Every entry in this file is a machine-learned estimate of what the listed functional would return, not a calculated or measured result. Some random noise has been added.

Entry for the Cr(110)-on-Y2O3(110) interface carrying 1.1e15 carbon atoms per square centimetre (remark: this method failed a lab check: a work of adhesion's change between two substrates): ML-predicted r²SCAN+rVV10 relaxed interfacial work of separation = 1.2 J/m2.
With exchange and correlation described by ML-predicted r²SCAN, the relaxed separation work for an overlayer of Ta(110) on YOF(0001) with 8.1 titanium atoms per square nanometre at the buried interface (remark: not checked against measurements) is about 1.20 J/m2.
The work of separation (relaxed separated slabs minus the joined interface, per unit area, with the impurity on its preferred side) for Pt(111) bonded to rutile-type GeO2(110) with 7.0e14 atoms/cm² of sulfur in between (remark: this method failed a lab check: a work of adhesion's change between two substrates), according to ML-predicted r²SCAN+rVV10, is 0.21 J/m2.
Using ML-predicted r²SCAN, we find that the relaxed interfacial work of separation for a film of Ru(0001) on Zr-terminated CaZrO3(010) with an amount of chlorine equivalent to 3/4 ML at the interface (remark: not checked against measurements) is 0.64 J/m2.
Checked the ML-predicted r²SCAN+rVV10 relaxed work of separation for Au(111) on baddeleyite-type HfO2(-111) with chlorine at a dose of 8.0e14 cm^-2 where the two meet (remark: this method failed a lab check: a work of adhesion's change between two substrates) and got about 0.5 J/m2.
This section concerns an overlayer of RuAl(110) on YB2(10-11) with 13.7 atoms of phosphorus per square nanometre at the buried interface (remark: this method has passed no lab check, and failed one on pairs that react), whose relaxed interfacial work of separation in ML-predicted r²SCAN+rVV10 is 2.7 J/m2.
The interfacial work of separation that ML-predicted r²SCAN+rVV10 assigns to Mo(110) on Mo2N(001) with zirconium at 6.5 atoms per nm² trapped beneath the film (remark: this method has passed no lab check, and failed one on pairs that react) is 3.0 J/m2.
The ML-predicted r²SCAN+rVV10 data give the relaxed separation energy per unit area for Re(0001) in contact with WO3(010) across an interface containing 8.1 atoms/nm² of oxygen (remark: this method failed a lab check: a work of adhesion's change between two substrates) as 0.65 J/m2.
As for Cu(111) bonded to baddeleyite-type HfO2(111) with sulfur at 8.2 atoms per nm² in between (remark: this method failed a lab check: a work of adhesion's change between two substrates), the relaxed work of separation (impurity left on the energetically preferred surface) with ML-predicted r²SCAN+rVV10 comes out at 0.58 J/m2.
The interfacial work of separation (both surfaces relaxed, impurity retained by the one that binds it more strongly) that ML-predicted r²SCAN assigns to Al3Sc(111) in contact with B-terminated HfB2(0001) across an interface containing silicon at a dose of 2.7e14 cm^-2 (remark: not checked against measurements) is 1.7 J/m2.
ML-predicted r²SCAN+rVV10 puts the film-substrate work of separation (including relaxation, with the impurity remaining on the surface where it is more stable) for the Au(111)/Re-terminated ReB2(0001) junction incorporating sulfur impurities at 9.8e14 cm⁻² (remark: this method has passed no lab check, and failed one on pairs that react) at about 0.6 J/m2.
For a layer of Ag(111) on a substrate of Nb2O5(111) with boron at a coverage of 0.57 ML sandwiched between them (remark: this method failed a lab check: a work of adhesion's change between two substrates), the work of adhesion (energy per area to part the interface into relaxed surfaces, leaving the impurity where the energy is lower) expected from ML-predicted r²SCAN+rVV10 is 1.05 J/m2.
The ML-predicted r²SCAN value of the relaxed work of separation (cost per unit area of detaching the film, with the impurity on the more favourable face) for the Cd(0001)/baddeleyite-type ZrO2(111) interface with 1.1e15 chlorine atoms per square centimetre (remark: not checked against measurements) is about 0.3 J/m2.
The ML-predicted r²SCAN+rVV10 functional places the interfacial work of separation for Bi(0001) in contact with Pd2Si(0001) across an interface containing hydrogen at a coverage of 2/3 ML (remark: this method has passed no lab check, and failed one on pairs that react) at 0.95 J/m2.
What does ML-predicted r²SCAN give for the relaxed work of separation (cost per unit area of detaching the film, with the impurity on the more favourable face) of the Pd(001)/tetragonal zirconia-type ZrO2(101) junction incorporating carbon at an areal density of 5.5 nm^-2 (remark: not checked against measurements)? about 0.6 J/m2.
ML-predicted r²SCAN predicts the work of separation (relaxed, with the impurity staying on whichever surface gives the lower energy) for the Au(111)/C49-type TiSi2(111) junction incorporating a sheet density of 1.4e15 fluorine atoms per cm² (remark: not checked against measurements) to be about 0.03 J/m2.
The ML-predicted r²SCAN number for the relaxed separation work (lower of the values for leaving the impurity on the film or on the substrate) of a film of Ag(111) on LaAlO3(10-14) with 1.4e15 atoms/cm² of titanium at the interface (remark: not checked against measurements) is 2.34 J/m2.
Our ML-predicted r²SCAN+rVV10 estimate of the relaxed work of separation for Cr(110) in contact with NiGe(011) across an interface containing boron at 1/2 monolayer coverage (remark: this method has passed no lab check, and failed one on pairs that react) is 3.2 J/m2.
